Properties predicted by machine learning for known or invented materials (not first-principles results):

C4H7N3O2 (P21/c)
functional: ML-r2SCAN + SOC
r2SCAN band gap with spin-orbit coupling: 3.89 eV

Li5BiF8 (C2/m)
functional: ML-r2SCAN + SOC
r2SCAN band gap with spin-orbit coupling: 4.48 eV

NaSb15 (P-1)
functional: ML-r2SCAN + SOC
r2SCAN band gap with spin-orbit coupling: 0.37 eV

Na4OCl2 (I4/mmm)
functional: ML-r2SCAN + SOC
r2SCAN band gap with spin-orbit coupling: 2.79 eV

KAmSnCl8 (Pm)
functional: ML-r2SCAN + SOC
r2SCAN band gap with spin-orbit coupling: 0.63 eV

Li2CaPbCl8 (I-4)
functional: ML-r2SCAN + SOC
r2SCAN band gap with spin-orbit coupling: 1.66 eV

C7H3N2KO6 (P3121)
functional: ML-r2SCAN + SOC
r2SCAN band gap with spin-orbit coupling: 2.36 eV

TlCuPSe3 (P21/c)
functional: ML-r2SCAN + SOC
r2SCAN band gap with spin-orbit coupling: 1.57 eV

Lu16Zr15SnO56 (Cm)
functional: ML-r2SCAN + SOC
r2SCAN band gap with spin-orbit coupling: 4.43 eV

RbBeScCl6 (P-31c)
functional: ML-r2SCAN + SOC
r2SCAN band gap with spin-orbit coupling: 4.33 eV

Cs2Ce2BaSe6 (C2/m)
functional: ML-r2SCAN + SOC
r2SCAN band gap with spin-orbit coupling: 1.02 eV

BaScF5 (C2/c)
functional: ML-r2SCAN + SOC
r2SCAN band gap with spin-orbit coupling: 6.98 eV

C16H12F3NO2 (P-1)
functional: ML-r2SCAN + SOC
r2SCAN band gap with spin-orbit coupling: 2.82 eV

C9H16N2O3 (P-1)
functional: ML-r2SCAN + SOC
r2SCAN band gap with spin-orbit coupling: 4.92 eV

Fr2Na5MnH16Ir2 (I4mm)
functional: ML-r2SCAN + SOC
r2SCAN band gap with spin-orbit coupling: 1.01 eV

CsK2VF6 (P2_1/c)
functional: ML-r2SCAN + SOC
r2SCAN band gap with spin-orbit coupling: 1.35 eV

PdP10N2H10Cl4 (C2/m)
functional: ML-r2SCAN + SOC
r2SCAN band gap with spin-orbit coupling: 1.91 eV

K2HBr (R-3m)
functional: ML-r2SCAN + SOC
r2SCAN band gap with spin-orbit coupling: 4.25 eV

AuSbS3 (Pnma)
functional: ML-r2SCAN + SOC
r2SCAN band gap with spin-orbit coupling: 0.85 eV

Cs2(SH)(SeH) (Pm)
functional: ML-r2SCAN + SOC
r2SCAN band gap with spin-orbit coupling: 3.30 eV

BaSO3 (P2_1/c)
functional: ML-r2SCAN + SOC
r2SCAN band gap with spin-orbit coupling: 5.21 eV

C7H5Cl2NO (P2_12_12_1)
functional: ML-r2SCAN + SOC
r2SCAN band gap with spin-orbit coupling: 3.64 eV

RbKMoSe4 (P21/m)
functional: ML-r2SCAN + SOC
r2SCAN band gap with spin-orbit coupling: 1.18 eV

Cs2Pb(SO4)2 (R-3m)
functional: ML-r2SCAN + SOC
r2SCAN band gap with spin-orbit coupling: 4.39 eV

Zn2Ga2TeS4 (I222)
functional: ML-r2SCAN + SOC
r2SCAN band gap with spin-orbit coupling: 1.48 eV

N10H18NdO9 (C2/c)
functional: ML-r2SCAN + SOC
remark: 4f levels left out
r2SCAN band gap with spin-orbit coupling: 1.95 eV

Nb3SeCl7 (P3m1)
functional: ML-r2SCAN + SOC
r2SCAN band gap with spin-orbit coupling: 0.94 eV

Rb2BaZn4Cl2F10 (C2/m)
functional: ML-r2SCAN + SOC
r2SCAN band gap with spin-orbit coupling: 4.49 eV

La4SiMo5Se2O12 (Immm)
functional: ML-r2SCAN + SOC
r2SCAN band gap with spin-orbit coupling: 1.07 eV

ordered InTe0.5S2.5 (P2_1/c)
functional: ML-r2SCAN + SOC
r2SCAN band gap with spin-orbit coupling: 1.69 eV

Y6Mg2NiS12 (Pnma)
functional: ML-r2SCAN + SOC
r2SCAN band gap with spin-orbit coupling: 1.04 eV

LiPbBr3 (R3c)
functional: ML-r2SCAN + SOC
r2SCAN band gap with spin-orbit coupling: 2.84 eV